# Surrogate-model predictions for real and hypothetical materials (not calculations)

ML-r2SCAN+rVV10 run on hexagonal La₃AuN in P6₃/mmc, no. 194 finished: imaginary dielectric function ε_2 (interband only) at 0.75 eV = 38.1
ML-r2SCAN meta-GGA run on AuCeO3F in P-1 finished: F_vib(298 K) = 18 meV per atom
ML-r2SCAN+U and HSE06 run on trigonal La₃CoGa₂O₉ in P-3m1, no. 164 finished: n_max − n_min = 0.006
ML-r2SCAN+rVV10 run on orthorhombic Sr₂Zn₂Bi in Cmmm, no. 65 finished: cohesive energy E_c including the spin-orbit interaction = 2.38 eV/atom
ML-r2SCAN meta-GGA run on rhombohedral CeAlCu₆Rh₂₄W₂ in R-3m, no. 166 finished: current spin polarisation P = 1 %
ML-r2SCAN meta-GGA run on hexagonal BaZrIn₉ in P6₃/mmc, no. 194 finished: second-order elastic constant C33 = 75 GPa
ML-r2SCAN meta-GGA run on orthorhombic AlIrN₄ in Cmmm, no. 65, (230) face finished: isotropic surface stress f (tensile positive) = 1.15 N/m
ML-r2SCAN meta-GGA run on tetragonal TaRu₂Cu in P4/mmm, no. 123 finished: imaginary dielectric function ε_2 (interband only) at 0.5 eV = 55
ML-r2SCAN+rVV10 run on I4₁/amd Sn(101)/Pm-3m Sr₃BiN(100) interface finished: closest atomic contact across the interface = 2.10 Å
ML-r2SCAN+U run on orthorhombic Ni₆FeVO₈ in Cmmm, no. 65 finished: Debye temperature = 579 K
ML-r2SCAN meta-GGA run on TmMo3B2 in P6/mmm finished: real dielectric function ε_1(633 nm) = -2.1
ML-r2SCAN meta-GGA run on orthorhombic CsNbB₂O₆ in Pmn2₁, no. 31 finished: predicted direct gap E_g,dir with spin-orbit coupling included = 3.91 eV
ML-r2SCAN+rVV10 run on tetragonal Ag₂ScAlTe₄ in I-4, no. 82, calculated at 300 K finished: coherences' conductivity κ_C as a percentage of total lattice thermal conductivity = 15.7
ML-r2SCAN+rVV10 and r2SCAN run on monoclinic In₃Ag₃Nb₂S₈ in C2, no. 5 finished: highest electromechanical coupling constant K² (thickness mode) = 1.00 %
ML-r2SCAN meta-GGA run on Ba(TaF6)F in P-1 finished: F_vib(298 K) = 8 meV per atom
ML-r2SCAN meta-GGA run on orthorhombic Y₄CaZn₅ in Amm2, no. 38 finished: universal anisotropy index A^U = 0.56